Compound, Space group, Method, Estimated E_gap [eV]
BaGaLaS4, P4/nbm, ML-r²SCAN+rVV10, 2.0